A fitted model's guesses for possibly hypothetical materials (not simulated directly).

| crystal | space group | theory | formation energy [eV/atom] |
|---|---|---|---|
| C<sub>10</sub>H<sub>12</sub>S<sub>3</sub> | C2/m | ML-r²SCAN+rVV10 | -0.01 |
| BaHfSe<sub>3</sub> (barium hafnium selenide) | Cc | ML-r²SCAN+rVV10 | -1.88 |